At the ML-r2SCAN+rVV10 level, the Co(0001)/MoS2 monolayer junction shows an energy per unit area to separate the interface into unrelaxed slabs of 1.32 J/m2.

At the ML-HSE06 + SOC level, the junction between In0.0625Al0.75Ga0.1875Sb and In0.625Ga0.375As0.8125Sb0.1875 grown on In0.8125Ga0.1875As(001) (remark: this method failed a lab check) shows a hole barrier from In0.0625Al0.75Ga0.1875Sb into In0.625Ga0.375As0.8125Sb0.1875 of 0.25 eV.